Estimates, from a fitted model

# ML-estimated cell parameter a [nm]; ML-estimated ΔH_f [eV per atom]; ML-estimated thermal conductivity [W/(m K)]
cobalt tantalum selenide Co2Ta9Se6 [P-62m] = 0.86 -0.60 2.6
DyTlNi intermetallic [P-62m] = 0.74 -0.45 10
LiBr0.21I0.79 [P6_3mc] = 0.580 -1.48 1.1
LaNi3.82Fe1.18 intermetallic [P6/mmm] = 0.498 -0.23 18
Li2LaNb2O7 [I4/mmm] = 0.390 -3.00 2.1
Gd3PbN [Pm-3m] = 0.474 -1.13 8
barium potassium phosphide BaKP [P-62m] = 0.84 -0.89 1.1
NdMgAsO [R-3m] = 0.409 -2.25 4.1
LiYB1.2Al2.8H16 [P-42m] = 0.75 -0.19 3.7
spinel MgDy2Se4 = 1.16 -1.91 2.3
Cu9Cl2O8F16 [R-3] = 0.88 -1.27 1.6
KCl0.05I0.95 [Fm-3m] = 0.74 -1.72 2.0
YSO [P-3m1] = 0.421 -2.92 4.3
Ti5P2Ru [I4/mcm] = 0.78 -0.98 8
titanium zirconium carbide Ti2ZrC3 [P-3m1] = 0.361 -0.99 33
Hg0.94Ba2CuO3.264Cl0.816 [P4/mmm] = 0.420 -1.99 1.9
barium nickel iron oxide Ba3NiFe2O9 [P6_3/mmc] = 0.519 -2.18 1.9
Tb3P2O8 [I-43d] = 0.88 -3.47 3.0
Sm3MoO6Cl3 [P6_3/m] = 0.92 -3.05 1.5